# Learned estimates of DFT results for possibly hypothetical materials (not first-principles results)

We ran ML-HSE06 + spin-orbit coupling on the junction between GaAs$_{0.625}$Sb$_{0.375}$ and Si$_{0.625}$Ge$_{0.375}$ grown on In$_{0.3125}$Al$_{0.25}$Ga$_{0.4375}$As(110) (remark: this method failed a lab check) and found that its CBO (Si$_{0.625}$Ge$_{0.375}$ relative to GaAs$_{0.625}$Sb$_{0.375}$) is -0.29 eV.
When Al alloyed with C (T = 650 K) is calculated with ML-DFT (r2SCAN), the GB segregation free energy is -0.47 eV.
When triclinic C$_{14}$H$_{20}$O$_{3}$ (001) (P$\bar{1}$, No. 2) (from the bulk band edges) is calculated with ML-hybrid DFT (HSE06), the valence band maximum below the vacuum level is 5.47 eV.
We ran ML-r2SCAN+rVV10 on Fm-3m LaH2(111) on Fm-3m K2Te(110), fit 2 (remark: this method failed a lab check) and found that its work of separation per unit area is 0.42 J m⁻².
We ran ML-r2SCAN+rVV10 on rhombohedral Li$_{8}$ZrO$_{6}$ (8$\bar{3}$$\bar{5}$2) (R$\bar{3}$, No. 148) and found that its E$_{surf}$ is 0.94 J m⁻².
When substitutional dysprosium on the cadmium site (Dy$_{\mathrm{Cd}}$) in monoclinic CdMgTe$_{2}$ (Cm, No. 8) (at the allowed chemical potentials that minimize its formation energy) is calculated with ML-r2SCAN+rVV10 with HSE06 band edges (remark: further charges may be stable), the formation energy (E$_{F}$ = E$_{g}$/2) is 1.07 eV.
We ran ML-r2SCAN+rVV10 with HSE06 band edges on Bi(0001)/LaScO$_{3}$(001) and found that its n-type barrier height is 3.11 eV.
When Cu2As (Fm-3m) is calculated with ML-DFT (r2SCAN), the ρ(300 K) is 11.1 μΩ·cm.
We ran ML-r2SCAN+rVV10 with HSE06 band edges on Pnma Cr3C(011) on I-42d AgAlS2(101) (remark: this method failed a lab check) and found that its n-type barrier height is 1.20 eV.
We ran ML-DFT (r2SCAN) on cubic Pd$_{2}$P (Pa$\bar{3}$, No. 205) and found that its unscreened plasma frequency is 3.57 eV.
We ran ML-DFT (r2SCAN) on monoclinic YLaGa$_{2}$ (P2$_{1}$/m, No. 11) and found that its unscreened plasma frequency is 2.26 eV.
When cubic Nb$_{5}$V$_{5}$B$_{4}$S$_{4}$ (I$\bar{4}$3m, No. 217) is calculated with ML-DFT (r2SCAN), the predicted bandgap is 0.00 eV.
When R3m Sb2TeSe2(0001) on P42/mnm TiO2(101) is calculated with ML-r2SCAN+rVV10 with HSE06 band edges, the VBO (Sb$_{2}$TeSe$_{2}$ relative to TiO$_{2}$) is 2.33 eV.
We ran ML-r2SCAN+rVV10 on hexagonal YOF (P6$_{3}$mc, No. 186) and found that its predicted bandgap is 5.64 eV.
We ran ML-r2SCAN with HSE06 band edges on Mg on Ga's site in Ga2SiS (I-42d) (remark: further charges may be stable) and found that its ε(0/-1) − E$_{v}$ is 0.72 eV.
When monoclinic CaCuMnTe$_{3}$ (100) (P2$_{1}$/m, No. 11) is calculated with ML-r2SCAN+rVV10, the E$_{surf}$ is 0.43 J m⁻².